Si4Ge4Te7Se7 [P-1] by ML-r²SCAN -> shear modulus 5.8 GPa
monoclinic Ag-Zn-Ca compound Ag8Zn2Ca [P2/m, monoclinic] by ML-r²SCAN -> ωp 6.32 eV
Mg3Mn3(AsO4)4 [P-1] by ML-r²SCAN+U -> B0 99 GPa
monoclinic Co2P2S6 [Pc, monoclinic], S vacancy (VS) by ML-DD-RSH-CAM (remark: further charges may be stable) -> donor level (0/+) above Ev 0.74 eV
tetragonal Ag8Ru8O27 (silver ruthenium oxide) [P-4m2, tetragonal], neutral O vacancy (VO), O-rich chemical potentials by ML-r²SCAN -> E_f 0.32 eV
orthorhombic Bi2Se2S [Pnnm, orthorhombic] by ML-r²SCAN+rVV10 -> isotropic average of the lattice thermal conductivity tensor at 300 K without isotopic disorder (phonon Boltzmann equation, r2SCAN meta-GGA) 1.23 W/(m·K)
hexagonal Bi3SbP4O16 [P6222, hexagonal] by ML-r²SCAN -> electron effective mass 1.82 m₀
amorphous 88.9TiO2–8.3Nb2O5–2.8Ta2O5 (mol%) by ML-r²SCAN (remark: a learned potential made the glass) -> low-frequency dielectric constant 30.6
orthorhombic SrAu2SnSe4 (strontium gold tin selenide) [C2221, orthorhombic] by ML-HSE06 -> estimated energy band gap 1.21 eV
CeGdCu2O2Se2 [P4mm], O vacancy by ML-DD-RSH-CAM (remark: further charges may be stable) -> donor level (0/+) above Ev 1.93 eV
Au(111) with a Bi3Se4(0001) overlayer by ML-r²SCAN+rVV10 (remark: this method failed a lab check) -> interfacial work of separation 0.92 J m-2
cubic YbIn3B (ytterbium indium boride) [Pm-3m, cubic], (111) slab by ML-r²SCAN+rVV10 -> surface energy per unit area 0.94 J m-2